ZnSe/In0.3125Al0.0625Ga0.625As0.75P0.25 heterojunction on a (001) GaAs substrate by ML-HSE06 + SOC (remark: this method failed a lab check) -> hole barrier from the first layer into the second -0.86 eV